Machine-learning estimates, not calculations

Within estimated r2SCAN+rVV10, hexagonal TaSi₂(101̄1) on orthorhombic PbBr₂(001) (remark: this method failed a lab check: work of separation) is found to have an ideal work of separation of 0.76 J m⁻². Within estimated r2SCAN+rVV10, rhombohedral HgIn(101̄4) on hexagonal Ru(101̄0) is found to have an ideal work of separation of 2.82 J m⁻². Within estimated r2SCAN+rVV10, hexagonal TaS₂(0001) on NaTl-type LiGa(110) is found to have an ideal work of separation of 1.24 J m⁻². Hf(0001) on GeO2(100) (rutile structure) was studied in estimated r2SCAN+rVV10 (remark: this method failed a lab check: a work of adhesion's change between two substrates), where its ideal work of separation equals 5.82 J m⁻². hexagonal C(0001) on zircon-type TbAsO₄(100) was studied in estimated r2SCAN+rVV10 (remark: this method failed a lab check: work of separation), where its ideal work of separation equals 0.32 J m⁻². Within estimated r2SCAN+rVV10, cubic CoGa(110) on rhombohedral Ba₂PCl(011̄2) (remark: this method failed a lab check: work of separation) is found to have an ideal work of separation of 0.63 J m⁻². the scheelite-type CaMoO₄(112)–Li(110) interface was studied in estimated r2SCAN+rVV10 (remark: this method failed a lab check: a work of adhesion's change between two substrates), where its ideal work of separation equals 1.31 J m⁻². Within estimated r2SCAN+rVV10, C40 TaGe₂(0001) on hexagonal Na₃P(101̄0) (remark: this method failed a lab check: work of separation) is found to have an ideal work of separation of 1.08 J m⁻².